Values estimated by a neural network for real and hypothetical materials:

| compound | space group | system | theory | remark | result |
|---|---|---|---|---|---|
| Bi1 F5 In2 | Pnma | (101) facet | ML-r2SCAN | - | ionization energy 4.96 eV |
| Na3CuO2 | P42/mnm | - | ML-r²SCANh | - | high-frequency relative permittivity 2.94 |
| Co(0001) on TiO2(001) (anatase structure) | - | - | ML-r²SCAN+rVV10 with HSE06 band edges | - | Schottky barrier height for electrons 0.28 eV |
| Cu1 Ge2 Th1 | P2_1/m | (011) facet | ML-r2SCAN | - | work function 3.62 eV |
| melt-quenched amorphous Ge30Si8Sb6Te10Se46 | - | - | an ML model of a learned potential | - | specific mass 4.50 g/cm3 |
| Co5 Ga2 Sm2 | R-3m | - | ML-r2SCAN | - | rigidity modulus 47.9 GPa |
| junction between BaSnO3 and LaScO3, coherently strained to (001)-oriented SrSnO3 | - | - | an ML model of a dielectric-dependent hybrid with spin–orbit coupling | this method failed a lab check | conduction band offset ΔEc (positive if lower in BaSnO3) 3.34 eV |
| Ag6 Ru3 Sc8 V2 | P-3m1 | (10-10) facet | ML-r2SCAN | - | surface energy γ 1.48 J/m^2 |
| junction between GaSb0.625P0.375 and Al0.625Ga0.375As0.4375P0.5625, coherently strained to (001)-oriented AlAs0.875Sb0.125 | - | - | ML-HSE06 with spin–orbit coupling | this method failed a lab check | valence band offset ΔEv (positive if lower in Al0.625Ga0.375As0.4375P0.5625) 1.02 eV |
| Ba1 Ni1 Sn1 | C2/m | (311) facet | ML-RPBE | - | E_ads(H) from RPBE -0.38 eV |
| ZrSnO3 | R-3 | Ga on Zr's site | an ML model of the study of a defect (r²SCAN+rVV10, against HSE06's band edges, with one trapped carrier's self-interaction removed) | further charges may be stable | ΔEf of the defect at midgap under optimal growth conditions for its formation 0.07 eV |
| ZnSiN2 | Pca21 | Al on Zn's site, in the growth that favours it most | ML-r²SCAN with HSE06 band edges | further charges may be stable | energy of defect formation with the Fermi level at the gap centre -0.11 eV |
| LiAuF4 (lithium tetrafluoroaurate) | C2/c | S_F defect | ML-r²SCAN with HSE06 band edges | further charges may be stable | acceptor ionization energy (0/-) 3.28 eV |
| ordered K0.75Na0.25Br | Fm-3m | - | ML-HSE06 | - | high-frequency relative permittivity 2.46 |
| Sc2Ag3Ga2 | Cmmm | (010) surface | ML-r2SCAN | - | work function 4.14 eV |
| C15H17FN2O5 | P2_1 | (100) facet, from the bulk band edges | ML-r²SCAN+rVV10 | - | ionization energy 5.52 eV |
| Li3 Mg2 S6 Sb1 | C2/m | (11-3) facet, from the bulk band edges | ML-r2SCAN | - | ionization energy 6.03 eV |
| Fm-3m K2Pt(111) on R-3c LaAlO3(10-11), fit 2 | - | - | ML-r²SCAN+rVV10 with HSE06 band edges | - | valence band offset ΔEv (positive if lower in LaAlO3) 3.03 eV |
| BaLu3CuHgS7 | P2 | - | ML-r2SCAN | - | orientation-averaged linear expansion coefficient α(300 K) 12.1 ppm/°C |
| O5 Ta1 V1 | P4/n | Cl_O defect, at the chemical potential limit most favorable to the defect | ML-r²SCAN+rVV10 with HSE06 band edges | further charges may be stable | energy of defect formation with the Fermi level at the gap centre 0.42 eV |
| junction between β-AlGaO3 and β-In0.5Al1.5O3, coherently strained to (010)-oriented β-Al0.5Ga1.5O3 | - | - | an ML model of a dielectric-dependent hybrid with spin–orbit coupling | this method failed a lab check | valence band offset ΔEv (positive if lower in β-Al1.5In0.5O3) 0.23 eV |
| Fe2 Zn1 | Cmmm | - | ML-PBEsol | - | resistivity ρ at 300 K 9.4 μΩ·cm |
| Ac1 Ba4 In1 S6 Te3 | P-1 | - | ML-r2SCAN | - | estimated band gap 1.15 eV |
| amorphous Sc0.6Si0.4O1.46N0.16 on 4H-SiC | - | - | ML-r²SCAN with hybrid band edges | a learned potential made the glass; this method failed a lab check | conduction band offset (CBO, Sc0.6Si0.4O1.46N0.16 relative to 4H-SiC) 1.44 eV |